Machine-learning estimates, not calculations

[ML-predicted DFT (r2SCAN)] Ge, Re diffusing interstitially, singly positive: migration barrier = 1.01 eV
[ML-DFT (r2SCAN)] polar orthorhombic HfO₂, vacancy-mediated C diffusion on the Hf sublattice, net charge -4: migration barrier = 3.1 eV
[ML-predicted hybrid DFT (HSE06)] monoclinic ZrO₂ (P2₁/c), substitutional Ga impurity at the Zr site complexed with a substitutional Ag impurity at the Zr site (Ga_{Zr}–Ag_{Zr}): association energy (neutral defects, positive = bound) = 1.13 eV
[ML-hybrid DFT (HSE06)] Si₂N₂O (Cmc2₁), substitutional Mg impurity at the Si site complexed with a substitutional K impurity at the Si site (Mg_{Si}–K_{Si}): association energy (neutral defects, positive = bound) = 2.29 eV
[ML-hybrid DFT (HSE06)] GaAs, substitutional Sr impurity at the Ga site complexed with a substitutional Ca impurity at the Ga site (Sr_{Ga}–Ca_{Ga}): association energy (EF = Ev + Eg/2, positive = bound) = -0.29 eV
[ML-predicted hybrid DFT (HSE06)] GaSb, N at an interstitial site complexed with a substitutional Al impurity at the Ga site (Nᵢ–Al_{Ga}) (remark: shallow levels aren't counted): transition level ε(+/-) measured from the VBM = 0.16 eV
[surrogate hybrid DFT (HSE06)] cubic Y₂O₃ (Ia-3), substitutional P impurity at the Y site complexed with a substitutional As impurity at the O site (P_{Y}–As_{O}): association energy (As_{O}³⁺ + P_{Y}²⁺ → (As_{O}-P_{Y})⁵⁺, positive = bound) = 0.73 eV
[ML-predicted hybrid DFT (HSE06)] MgO, Cu at an interstitial site complexed with Be at an interstitial site (Cuᵢ–Beᵢ) (remark: shallow levels aren't counted): transition level ε(+/-) measured down from the CBM = 0.48 eV
[ML-predicted hybrid DFT (HSE06)] C (Fd-3m), O substitutional complexed with an Ag substitutional (O_{C}–Ag_{C}): association energy (Ag_{C}³⁻ + O_{C}⁰ → (Ag_{C}-O_{C})³⁻, positive = bound) = 4.73 eV
[estimated hybrid DFT (HSE06)] ordered Hf₀.₅Zr₀.₅O₂ (Pc), K at an interstitial site complexed with a substitutional Al impurity at the Zr site (Kᵢ–Al_{Zr}), ordered alloy: association energy (Al_{Zr}⁻ + Kᵢ⁺ → (Al_{Zr}-Kᵢ)⁰, positive = bound) = 0.82 eV
[surrogate hybrid DFT (HSE06)] cubic In₂O₃, substitutional Li impurity at the In site complexed with a substitutional Al impurity at the In site (Li_{In}–Al_{In}): association energy (Fermi level at the host's own trapped hole's level, positive = bound) = 0.46 eV
[ML-predicted hybrid DFT (HSE06)] zircon-type ZrSiO₄, substitutional Mg impurity at the Si site complexed with a substitutional Be impurity at the Zr site (Mg_{Si}–Be_{Zr}) (remark: shallow levels aren't counted): transition level ε(+/0) measured from the VBM = 0.69 eV
[ML-hybrid DFT (HSE06)] tetragonal SrTiO₃ (I4/mcm), vanadium at an interstitial site complexed with a substitutional Al impurity at the Ti site: association energy (Al_{Ti}⁻ + vanadiumᵢ⁺ → (Al_{Ti}-vanadiumᵢ)⁰, positive = bound) = 0.26 eV
[ML-predicted hybrid DFT (HSE06)] rutile GeO₂, Pd diffusing interstitially, net charge 0: migration barrier = 0.39 eV
[surrogate hybrid DFT (HSE06)] CaF₂ (Fm-3m), substitutional W impurity at the Ca site complexed with a substitutional Si impurity at the F site (W_{Ca}–Si_{F}) (remark: shallow levels aren't counted): transition level ε(2-/3-) measured from the VBM = 9 eV
[estimated hybrid DFT (HSE06)] InGaZnO₄ (P2/m), substitutional N impurity at the O site complexed with a substitutional Fe impurity at the In site (N_{O}–Fe_{In}), ordered alloy (remark: shallow levels aren't counted): transition level ε(0/-) measured down from the CBM = 0.73 eV
[ML-hybrid DFT (HSE06)] sapphire (Al₂O₃), H at an interstitial site complexed with a substitutional As impurity at the Al site (Hᵢ–As_{Al}): association energy (neutral defects, positive = bound) = 1.64 eV
[estimated DFT (r2SCAN)] CdTe, Ta diffusing interstitially, doubly positive: migration barrier = 0.98 eV
[ML-predicted DFT (r2SCAN)] orthorhombic NiSi, vacancy-mediated Cu diffusion on the Si sublattice: migration barrier = 1.68 eV
[surrogate DFT (r2SCAN)] SiC (P63mc), Ru migration by the interstitial mechanism, 4H, charge +1: migration barrier = 2.29 eV
[ML-estimated hybrid DFT (HSE06)] ZnO, Zn vacancy complexed with a substitutional Se impurity at the O site (V_{Zn}–Se_{O}): association energy (EF = Ev + Eg/2, positive = bound) = 2.16 eV
[estimated hybrid DFT (HSE06)] A-La₂O₃, substitutional Re impurity at the La site complexed with a substitutional F impurity at the O site (Re_{La}–F_{O}): association energy (F_{O}⁺ + Re_{La}³⁻ → (F_{O}-Re_{La})²⁻, positive = bound) = 0.68 eV
[surrogate hybrid DFT (HSE06)] GaN, substitutional Y impurity at the Ga site complexed with a substitutional Li impurity at the Ga site (Y_{Ga}–Li_{Ga}) (remark: shallow levels aren't counted): donor ionization energy (+/0) = 3.09 eV
[surrogate hybrid DFT (HSE06)] Si, Au substitutional complexed with an Ag substitutional (Au_{Si}–Ag_{Si}): association energy (Ag_{Si}⁰ + Au_{Si}⁺ → (Ag_{Si}-Au_{Si})⁺, positive = bound) = 1.63 eV